Calculated results with some random noise added

formula & space group & case & method & remark & result \\
\hline
monoclinic gallium sesquioxide & - & In substituting for Ga paired with an interstitial H atom & approximate HSE & - & binding energy (energy released on pairing) for In_Ga⁰ + H_i⁺ ⇌ (In_Ga–H_i)⁺ 0.26 eV \\
gallium mononitride & - & Mn substituting for Ga paired with an interstitial Li atom & approximate HSE & - & binding energy (energy released on pairing) for neutral defects 2.05 eV \\
gallium monoarsenide & - & Mg substituting for Ga paired with an As-site vacancy & approximate HSE & v_As can rearrange into a lower defect & binding energy (energy released on pairing) for Mg_Ga⁻ + V_As⁻ ⇌ (Mg_Ga–V_As)²⁻ 0.16 eV \\
monoclinic HfO2 & P21/c & Y on Hf's site next to interstitial F & approximate HSE & Y_Hf–F_i can rearrange into a lower defect; F_i can rearrange into a lower defect & binding energy (energy released on pairing) for Y_Hf⁻ + F_i⁻ ⇌ (Y_Hf–F_i)²⁻ 0.37 eV \\
low quartz (silicon(IV) oxide) & - & P substituting for Si paired with Zr substituting for Si & approximate HSE & - & binding energy (energy released on pairing) for Fermi level in the middle of the gap 0.6 eV \\
cadmium(II) telluride & - & In substituting for Cd paired with a Cd-site vacancy & approximate HSE & - & binding energy (energy released on pairing) for In_Cd⁺ + V_Cd⁰ ⇌ (In_Cd–V_Cd)⁺ 0.33 eV \\
aluminium nitride & - & S substituting for N paired with a N-site vacancy & approximate HSE & - & binding energy (energy released on pairing) for Fermi level at the conduction band minimum 1.43 eV \\
bixbyite In2O3 & Ia-3 & C on O's site next to C on O's site & approximate HSE & C_O–C_O(+8) is lower with its parts further apart; C_O–C_O(+8) may not be converged; the host may rearrange around C_O(+4); a level of C_O–C_O may be missing & binding energy (energy released on pairing) for C_O⁴⁺ + C_O⁴⁺ ⇌ (C_O–C_O)⁸⁺ -3.97 eV \\
m-zirconium(IV) oxide & - & Cl substituting for O paired with Sc substituting for Zr & approximate HSE & - & binding energy (energy released on pairing) for Cl_O⁺ + Sc_Zr⁻ ⇌ (Cl_O–Sc_Zr)⁰ 0.89 eV \\
diamond cubic Si & Fd-3m & Sn on Si's site next to interstitial F & approximate HSE & - & binding energy (energy released on pairing) for Sn_Si⁰ + F_i⁻ ⇌ (Sn_Si–F_i)⁻ 0.07 eV \\
germanium & - & substitutional C paired with an interstitial F atom & approximate HSE & - & binding energy (energy released on pairing) for neutral defects 0.61 eV \\
rutile tin(IV) oxide & P42/mnm & Ta substituting for Sn paired with an O-site vacancy & approximate HSE & - & binding energy (energy released on pairing) for neutral defects -0.38 eV \\